Estimated by a model fitted to DFT

| crystal | system | functional | complex binding energy (energy cost of separating the pair) for Ba_La′ + Cu_Al• -> (Ba_La–Cu_Al)× [eV] |
|---|---|---|---|
| rhombohedral perovskite lanthanum aluminate | Ba on the La site complexed with Cu on the Al site | surrogate DFT-HSE06 | 0.37 |